# Neural-network predictions for materials that may not exist (not calculations)

[ML-r2SCAN+rVV10] amorphous Zn63Hf30Mo7 oxide (remark: a learned potential made the glass): Young's modulus = 103 GPa